ML estimates for known or invented materials (not calculations).

ML-HSE06 gives interstitial H in Zn2SnO4 (Cmmm) (remark: further charges may be stable) a (+/0) defect level above the top of the valence band of 2.46 eV.

ML-PBEsol predicts that cubic Fe53SiNiIrPt (Pn-3m) has an electrical resistivity at 300 K of 22.7 micro-ohm cm.

ML-r2SCAN+rVV10 with HSE06 band edges gives ML bismuth oxybromide/palladium(110) (remark: this method failed a lab check) an electron barrier height of -0.22 eV.

ML-r2SCAN gives the (311) surface of K2SiF6 (Fm-3m) a γ_surf of 0.22 J/m2.

ML-G0W0 with spin-orbit coupling gives monoclinic Cd2ZnSe3 (Cc) an estimated band-gap energy of 1.87 eV.

ML-PBEsol predicts that monoclinic Bi4Sc3InO16 (P2) has a static relative permittivity of 18.1.

an ML model of a dielectric-dependent hybrid + spin-orbit coupling predicts that the interface of K0.5Na0.5TaO3 with LaAl0.25Sc0.75O3 grown on PrScO3(001) (remark: this method failed a lab check) has a CBO (LaAl0.25Sc0.75O3 relative to K0.5Na0.5TaO3) of 2.51 eV.

ML-r2SCAN+rVV10 predicts that Ge22As23La55 glass (remark: a learned potential made the glass) has a gravimetric density of 6.18 g/cc.

ML-r2SCAN+rVV10 predicts that triclinic C9H6FeO8 (P-1) has an average electron effective mass of 6.0 mₑ.

ML-r2SCAN with HSE06 band edges predicts that a substitutional phosphorus impurity at the silicon site in monoclinic Cu2ZnSiTe3S (Cm) (Δμ at the growth limit of lowest defect ΔH_f) (remark: further charges may be stable) has a ΔH_f (E_F = E_VBM + E_g/2) of 1.90 eV.

ML-r2SCAN+rVV10 predicts that monoclinic Ba3Ag13BiSe2S9 (2 1 0) (Pm) has a γ_surf of 0.56 J/m2.

ML-HSE06 + spin-orbit coupling gives the interface of InAsP (P content 75%) with HgZnSe (Hg content 56.25%) grown on InP(001) (remark: this method failed a lab check) a CBO (Hg0.5625Zn0.4375Se relative to InAs0.25P0.75) of -0.57 eV.

an ML model of the study of adsorption in HSE06+D4 (starting from r2SCAN's structures) predicts that monoclinic AlNbO4 (0 0 1) (C2/m) has an adsorption energy ΔE_O calculated with HSE06+D4 of 3.13 eV.

ML-r2SCAN+rVV10 with HSE06 band edges predicts that tantalum nitride (10-10) (P-6m2) deposited on Mg3NF3(100) (Pm-3m), coincidence cell 2 (remark: this method failed a lab check) has an electron barrier height of 3.06 eV.

ML-r2SCAN with HSE06's shift gives Sb18Si17Se65 glass (remark: a learned potential made the glass; this method failed a lab check) an estimated optical band gap E_g from the Tauc plot of 1.85 eV.

ML-r2SCAN predicts that hexagonal KTbO2 (P63/mmc) has a high-frequency dielectric constant of 3.43.

ML-HSE06 gives triclinic C14H18CdO12S2 (1 1 3) (P-1) (from the bulk band edges) a VBM depth below vacuum of 6.74 eV.

an ML model of the study of a defect (r2SCAN, against HSE06's band edges) predicts that interstitial B in Hg2Ge2AsP3 (C2) (remark: further charges may be stable) has a defect formation energy E_f (E_F at midgap, most favorable chemical potentials) of 2.93 eV.

ML-r2SCAN predicts that hexagonal Sr4V2O9 (P63/m) has an average electron effective mass of 14.4 mₑ.

ML-r2SCAN+rVV10 gives indium monotelluride (100) (Fm-3m) grown on lutetium nitride (100) (Fm-3m) (remark: this method failed a lab check) an ideal work of separation of 0.68 J/m2.

ML-r2SCAN+rVV10 predicts that calcium zirconate (010) (Pnma) grown on tin dioxide (100) (P42/mnm) (remark: this method failed a lab check) has an ideal work of separation of 1.71 J/m2.

ML-r2SCAN+rVV10 predicts that monoclinic Mn7Sb2S10 (C2/m) has an estimated band-gap energy of 0.67 eV.

ML-r2SCAN predicts that tetragonal SmCu2Ga2 (I4/mmm) (remark: 4f levels left out) has an estimated band-gap energy of 0.00 eV.

ML-r2SCAN+rVV10 gives monoclinic KLa4GaTe4 (1 3 3) (C2/m) a γ_surf of 0.56 J/m2.

ML-r2SCAN+rVV10 with HSE06 band edges predicts that ML lead iodide/Pt3Sn(111) (remark: this method failed a lab check) has an electron barrier height of 0.56 eV.

ML-r2SCAN with HSE06's shift predicts that 22.7Al2O3-42.9ZrO2-34.4SiO2 glass (mol%) (remark: a learned potential made the glass; this method failed a lab check) has an estimated optical band gap E_g from the Tauc plot of 5.56 eV.

ML-r2SCAN predicts that tetragonal La2Ni (I4/mmm) has a bulk modulus B_0 of 38.8 GPa.

an ML model of a dielectric-dependent hybrid + spin-orbit coupling gives the interface of β-(In0.125Ga0.875)2O3 with β-Al1.25In0.25Ga0.5O3 grown on β-AlIn0.25Ga0.75O3(001) (remark: this method failed a lab check) a CBO (β-Al1.25In0.25Ga0.5O3 relative to β-In0.25Ga1.75O3) of 0.84 eV.

ML-r2SCAN+rVV10 gives orthorhombic Fr7KV4Zn4S16 (Fddd) an effective mass (holes) of 14.6 mₑ.

an ML model of a learned potential predicts that amorphous Y50Si36Al14 oxynitride with 31% N has a specific mass of 4.17 g/cc.

ML-r2SCAN gives tetragonal CaTiTaIr2 (I-4m2) an estimated band-gap energy of 0.00 eV.

ML-r2SCAN with HSE06 band edges gives a substitutional fluorine impurity at the oxygen site in rhombohedral CaSc2TiO6 (R3) (Δμ at the growth limit of lowest defect ΔH_f) (remark: further charges may be stable) a ΔH_f (E_F = E_VBM + E_g/2) of -1.12 eV.